All values below are estimates from a machine-learned model of what the named method would give, not calculations or measurements. Some random noise has been added.

With exchange and correlation described by ML-HSE06, the total association energy (energy released when the vacancy and all dopants come together, all species neutral) for a vacancy whose nearest neighbours include one Sn and two Bi in Si (Fd-3m) is 4.2 eV.
At the ML-HSE06 level, the pair binding energy (neutral charge states, negative if unbound) for a defect pair in Ge with Al on a host lattice site next to the La-on-Ge substitution is 0.8 eV.
Modelling P on the Si sublattice as a nearest neighbour of the Li interstitial in SiGe (F-43m) with ML-HSE06, one finds that the pairing energy (isolated neutral defects minus neutral pair, positive if bound) is 0.2 eV.
The total vacancy-dopant binding energy for the SbN2V complex in Ge (Fd-3m) (remark: all defects neutral), according to ML-HSE06, is 4.86 eV.
Result for the Ti interstitial attached to a cluster of two S substituted next to a vacancy in Si, ML-HSE06 level, trap binding energy (last interstitial only, all species neutral, positive if trapped): 1.64 eV.
For a single Ti interstitial trapped by the Sb3V cluster in Ge (Fd-3m), the interstitial binding energy (relative to the existing neutral cluster and a distant neutral interstitial, positive if bound) at the ML-HSE06 level of theory is about 1.7 eV.
[ML-HSE06] The incremental binding energy (separate cluster and interstitial minus the combined complex, all neutral) for a single C interstitial bound to a vacancy with two P on neighbouring lattice sites in germanium is about 2.74 eV.
For a single W interstitial with the Y_Ge substitutional defect as its nearest neighbour in SiGe, we find the ML-HSE06 binding energy (neutral pair relative to its separate neutral parts, positive if bound) to be 2.2 eV.
Q: What is the ML-HSE06 neutral-pair binding energy for substitutional Mg on the Si site paired with an extra Au atom between lattice sites at nearest-neighbour distance in SiGe (F-43m)? A: 1.48 eV.
If ML-HSE06 is used for the S-on-Ge substitution and the F-on-Ge substitution on neighbouring sites in SiGe, ordered as zinc blende (the real alloy is random), the resulting binding energy (neutral pair relative to its separate neutral parts, positive if bound) is 1.76 eV.
Next is a complex of the H_Ge substitutional defect and interstitial Cu at nearest-neighbour separation in germanium, where ML-HSE06 puts the pairing energy (isolated neutral defects minus neutral pair, positive if bound) at 2.8 eV.
In ML-HSE06, the interstitial detachment energy (cost of moving the added interstitial far from the cluster, all species neutral) associated with one Ag atom in an interstitial position added to the vacancy-dopant cluster Bi4V in silicon is about 0.7 eV.
Method: ML-HSE06; property: incremental binding energy (separate cluster and interstitial minus the combined complex, all neutral); structure: a single vanadium interstitial attached to a vacancy whose nearest neighbours include two Be in silicon; value: 2.6 eV.
With exchange and correlation described by ML-HSE06, the capture energy (drop in energy on adding one neutral interstitial to the neutral cluster) for Si containing an interstitial Mn atom attached to a vacancy decorated with three Ge on adjacent substitutional sites is 3.7 eV.
Here the defect-defect binding energy for SiGe, ordered as zinc blende (the real alloy is random) with substitutional Hf on the Si site sitting right next to a single Na atom replacing Ge (remark: all defects neutral) is given by ML-HSE06 as 2.60 eV.
